Estimated by a model fitted to DFT

α-Al2O3 (R-3c), Ca on Al's site next to Se on O's site | ML-DFT-HSE06 (remark: shallow levels aren't counted) | transition level above valence band (+1/0) 2.04 eV
4H-SiC, manganese–phosphorus complex (Mn_i–P_C) | ML-DFT-HSE06 | binding energy (positive if they attract) (Fermi level at the conduction band's bottom) 0.64 eV